{"compound": "LiGe₂", "space_group": "P6₂22, no. 180", "system": "neutral missing Li atom (VLi), Li-rich limit", "method": "ML-DFT-r2SCAN", "ΔEf [eV]": 1.12}
{"compound": "largely disordered Ti₃Zn/a-ZrO₂", "method": "ML-DFT-r2SCAN", "remark": "a learned potential made the glass; this method failed a lab check", "effective metal work function [eV]": 3.67}
{"compound": "Co₂NiSi(211) slab", "space_group": "F4̄3m, no. 216", "method": "ML-DFT-r2SCAN", "electron work function [eV]": 4.57}
{"compound": "LuHFBr", "space_group": "R3m, no. 160", "method": "ML-r2SCAN+rVV10", "mh* [mₑ]": 1.35}
{"compound": "Zn₃MnS₄", "space_group": "P4̄m2, no. 115", "method": "ML-DFT-r2SCAN", "remark": "without LO-TO splitting", "top zone-centre optical mode [cm^-1]": 336}
{"compound": "ordered LaTe₀.₇₅S₀.₂₅(101̄1) slab", "space_group": "R3̄m, no. 166", "method": "ML-DFT-PBEsol", "surface energy γ [J/m2]": 0.83}
{"compound": "In₃Sn(001) slab", "space_group": "P2/m, no. 10", "method": "ML-DFT-r2SCAN", "electron work function [eV]": 4.04}
{"compound": "MgSi2C2", "space_group": "R-3m", "system": "(10-11) surface, from the bulk band edges", "method": "ML-DFT-HSE06", "ionization energy [eV]": 4.17}
{"compound": "AgCdRhS3", "space_group": "Cm", "method": "ML-r2SCAN and r2SCAN+rVV10", "static dielectric constant": 13.6}
{"compound": "mercury(II) sulfide", "space_group": "F4̄3m, no. 216", "system": "substitutional Cl impurity at the S site (ClS), at the allowed chemical potentials that minimize its formation energy", "method": "ML-r2SCAN+rVV10 with HSE06 band edges", "remark": "further charges may be stable", "formation energy for EF in the middle of the band gap [eV]": -0.25}
{"compound": "NaLiY₂F₈", "space_group": "Pmn2₁, no. 31", "method": "ML-DFT-r2SCAN", "mh* [mₑ]": 10.1}
{"compound": "NaNpCo₃AgP₃S₆", "space_group": "P2₁/m, no. 11", "system": "neutral missing Np atom (VNp), Np-rich limit", "method": "ML-r2SCAN+rVV10", "ΔEf [eV]": 5.49}
{"compound": "interface of KSbO₃ with LaAl₀.₅Sc₀.₅O₃, coherently strained to (001)-oriented Sr₀.₅Ca₀.₅TiO₃", "method": "an ML model of a dielectric-dependent hybrid + spin-orbit coupling", "remark": "this method failed a lab check", "valence band offset Ev(KSbO₃) − Ev(LaAl₀.₅Sc₀.₅O₃) [eV]": -0.63}
{"compound": "InCrTaO7", "space_group": "Pca21", "method": "ML-r2SCAN+rVV10", "ΔHf [eV atom⁻¹]": -2.25}
{"compound": "glassy 28.2La₂O₃-42.3BaO-29.5TiO₂ (mol%)", "method": "ML-r2SCAN with HSE06's shift", "remark": "a learned potential made the glass; this method failed a lab check", "predicted Tauc gap [eV]": 4.65}
{"compound": "tetragonal Mo₂N(001)/fcc Cu(100), coincidence cell 2", "method": "ML-r2SCAN+rVV10", "remark": "this method failed a lab check", "work per unit area to separate the interface into two free surfaces [J/m2]": 2.96}
{"compound": "KMgI₄·H₂O", "space_group": "Pnma, no. 62", "method": "ML-r2SCAN+U", "shear modulus [GPa]": 5.0}
{"compound": "HfAs(111) slab", "space_group": "Pm3̄m, no. 221", "method": "ML-DFT-PBEsol", "electron work function [eV]": 4.29}
{"compound": "Hf₂V₃Po₃Se₁₂(010) slab", "space_group": "P1̄, no. 2", "method": "ML-DFT-r2SCAN", "surface energy γ [J/m2]": 0.16}
{"compound": "interface of InAlP (In content 25%) with AlAsP (P content 75%), coherently strained to (001)-oriented InP", "method": "ML-HSE06 + spin-orbit coupling", "remark": "this method failed a lab check", "conduction band offset Ec(AlAs₀.₂₅P₀.₇₅) − Ec(In₀.₂₅Al₀.₇₅P) [eV]": -0.11}
{"compound": "K₃FeRu", "space_group": "I4̄, no. 82", "method": "ML-r2SCAN+rVV10", "bulk elastic modulus [GPa]": 12.2}
{"compound": "FeHfZrS5", "space_group": "P21/c", "method": "ML-HSE06+D3", "ΔHf [eV atom⁻¹]": -1.47}
{"compound": "Y4CrOS6", "space_group": "Pmn21", "method": "ML-DFT-HSE06", "optical permittivity ε_opt": 6.42}
{"compound": "Zn₆Mg₂Al", "space_group": "P1̄, no. 2", "method": "ML-DFT-r2SCAN", "bulk elastic modulus [GPa]": 69}